Machine-learning estimates, not calculations

Task: estimate the estimated HSE06 result for the $\mathrm{S_{O}}$-$\mathrm{Be_{Si}}$ associate in sinoite (disilicon dinitride oxide).
Answer: binding energy (($\mathrm{Be_{Si}}$–$\mathrm{S_{O}}$)$^{2+}$ from $\mathrm{Be_{Si}}^{+}$ + $\mathrm{S_{O}}^{+}$, energy cost of separating the pair) 4.77 eV

Q: What does surrogate HSE06 give for the $\mathrm{Li_{i}}$-$\mathrm{Ca_{Si}}$ associate in beta-silicon nitride in P6$_{3}$/m?
A: The binding energy (($\mathrm{Ca_{Si}}$–$\mathrm{Li_{i}}$)$^{3-}$ from $\mathrm{Ca_{Si}}^{2-}$ + $\mathrm{Li_{i}}^{-}$, energy cost of separating the pair) is -0.27 eV.

Task: estimate the ML-HSE06 result for a vacancy of Si next to interstitial Li in 4H-SiC in P63mc.
Answer: binding energy (($\mathrm{v_{Si}}$–$\mathrm{Li_{i}}$)$^{+}$ from $\mathrm{v_{Si}}^{0}$ + $\mathrm{Li_{i}}^{+}$, energy cost of separating the pair) 1.35 eV

Q: What does ML-estimated HSE06 give for the $\mathrm{Ta_{Hf}}$-$\mathrm{Nb_{Hf}}$ associate in monoclinic hafnia in P2$_{1}$/c?
A: The binding energy (($\mathrm{Nb_{Hf}}$–$\mathrm{Ta_{Hf}}$)$^{-}$ from $\mathrm{Nb_{Hf}}^{-}$ + $\mathrm{Ta_{Hf}}^{0}$, energy cost of separating the pair) is 0.14 eV.

Q: What does estimated HSE06 give for Fe on Al's site next to interstitial H in theta-Al2O3 in C2/m?
A: The binding energy (Fermi energy at mid-gap, energy cost of separating the pair) is 0.59 eV.

Task: estimate the surrogate HSE06 result for the $\mathrm{v_{Cd}}$-$\mathrm{Ge_{Cd}}$ associate in zinc-blende cadmium telluride in F-43m.
Answer: binding energy (($\mathrm{Ge_{Cd}}$–$\mathrm{v_{Cd}}$)$^{2+}$ from $\mathrm{Ge_{Cd}}^{2+}$ + $\mathrm{v_{Cd}}^{0}$, energy cost of separating the pair) 0.34 eV

Task: estimate the surrogate HSE06 result for the $\mathrm{Cd_{In}}$-$\mathrm{Ca_{In}}$ associate in bixbyite indium(III) oxide.
Answer: binding energy (($\mathrm{Ca_{In}}$–$\mathrm{Cd_{In}}$)$^{2-}$ from $\mathrm{Ca_{In}}^{-}$ + $\mathrm{Cd_{In}}^{-}$, energy cost of separating the pair) -0.4 eV

Task: estimate the ML-HSE06 result for the $\mathrm{Ca_{Mg}}$-$\mathrm{C_{O}}$ associate in B1 magnesium oxide.
Answer: binding energy (neutral pair from neutral constituents, energy cost of separating the pair) 0.1 eV

Q: What does ML-estimated HSE06 give for Nb on Be's site next to Sc on Be's site in wurtzite BeO in P63mc?
A: The binding energy (($\mathrm{Nb_{Be}}$–$\mathrm{Sc_{Be}}$)$^{3+}$ from $\mathrm{Nb_{Be}}^{2+}$ + $\mathrm{Sc_{Be}}^{+}$, energy cost of separating the pair) is -1.16 eV.

Q: What does surrogate HSE06 give for the $\mathrm{v_{Zr}}$-$\mathrm{Ga_{Zr}}$ associate in m-zirconium dioxide?
A: The binding energy (neutral pair from neutral constituents, energy cost of separating the pair) is 1.01 eV.

Q: What does ML-HSE06 give for vanadium at an interstitial site paired with a Mg substitutional on Ga in ZB gallium arsenide?
A: The binding energy (neutral pair from neutral constituents, energy cost of separating the pair) is 1.69 eV.

Task: estimate the ML-predicted HSE06 result for the $\mathrm{Cr_{i}}$-$\mathrm{Mg_{C}}$ associate in cubic diamond (carbon).
Answer: binding energy (($\mathrm{Mg_{C}}$–$\mathrm{Cr_{i}}$)$^{-}$ from $\mathrm{Mg_{C}}^{2-}$ + $\mathrm{Cr_{i}}^{+}$, energy cost of separating the pair) 3.92 eV